Correction: the ML-estimated band-gap energy of Si2.55Sn0.45N4 is 3.7 electron-volts.